Predictions of a model fitted to DFT for possibly hypothetical materials (not calculations).

## LaPdIrPt6 (P-31c)
ML-r2SCAN meta-GGA results
vibrational Helmholtz energy A$_{vib}$ at 298 K: -51 meV/atom

## ZrNb6Ge6 (P6/mmm)
ML-r2SCAN meta-GGA results
vibrational Helmholtz energy A$_{vib}$ at 298 K: -12 meV/atom

## La$_{2}$Pd$_{6}$Sb (Fm$\bar{3}$m)
ML-r2SCAN meta-GGA results
vibrational Helmholtz energy A$_{vib}$ at 298 K: -63 meV/atom

## Pm$_{9}$Cr$_{9}$Se$_{22}$ (I$\bar{4}$2d)
ML-r2SCAN meta-GGA results
vibrational Helmholtz energy A$_{vib}$ at 298 K: -36 meV/atom